compound; theory; n-type Schottky barrier height [eV]
Ru (0001) on a SrMoO₄ (112) substrate; ML-r²SCAN+rVV10 with HSE06 band edges; 1.07
Al (111) on a Nb₂O₅ (111) substrate; ML-r²SCAN+rVV10 with HSE06 band edges; 0.34
Pb(111) on YF3(111) (β-YF3 structure); ML-r²SCAN+rVV10 with HSE06 band edges; 4.00
Pb (111) on a LaPO₄ (010) substrate; ML-r²SCAN+rVV10 with HSE06 band edges; 3.36
CuPd(110) on Hf-ended SrHfO3(010) (orthorhombic perovskite structure); ML-r²SCAN+rVV10 with HSE06 band edges; 2.94
Zr (0001) on a CaTiO₃ (100) substrate; ML-r²SCAN+rVV10 with HSE06 band edges; 0.00
Hf (0001) on a Sc₂O₃ (110) substrate; ML-r²SCAN+rVV10 with HSE06 band edges; 1.19
Fe(110) on LaOBr(001) (matlockite structure); ML-r²SCAN+rVV10 with HSE06 band edges; 1.29
Al₃Sc (111) on a LiCl (001) substrate; ML-r²SCAN+rVV10 with HSE06 band edges; 3.82
Ni (001) on a Li₃PO₄ (010) substrate; ML-r²SCAN+rVV10 with HSE06 band edges; 4.11
Au (111) on a LaScO₃ (001) substrate; ML-r²SCAN+rVV10 with HSE06 band edges; 3.26
Nb (110) on an Y₂SiO₅ (1̄11) substrate; ML-r²SCAN+rVV10 with HSE06 band edges; 2.20
Ni (001) on a ZrO2-terminated BaZrO₃ (001) substrate; ML-r²SCAN+rVV10 with HSE06 band edges; 1.73
Pb (111) on a rutile-structured GeO₂ (101) substrate; ML-r²SCAN+rVV10 with HSE06 band edges; 0.51
Ni (001) on a SrO (110) substrate; ML-r²SCAN+rVV10 with HSE06 band edges; 1.73
V(110) on LiYF4(112) (scheelite structure); ML-r²SCAN+rVV10 with HSE06 band edges; 3.50